Q: What does ML-HSE06 give for Mg7Hg8AlO16 (space group C2/m)?
A: The predicted VBM–CBM gap is 0.00 eV.

Task: estimate the ML-r2SCAN with HSE06 band edges result for indium-site iron in AgInS2 (space group I-42d) (remark: further charges may be stable).
Answer: (0/-) charge transition level above the VBM 1.31 eV

Task: estimate the ML-PBEsol+U result for GdSbO4 (space group I41/amd).
Answer: electronic part of the relative permittivity (ε_el) 3.92

Q: What does ML-r2SCAN+rVV10 with HSE06 band edges give for the NbN(100)–1L-HfS2 interface (remark: this method failed a lab check)?
A: The φ_Bn is 0.25 eV.